Compound, Symmetry, Method, Poisson ratio
Ba2PdIn3, P-1, ML-r2SCAN, 0.316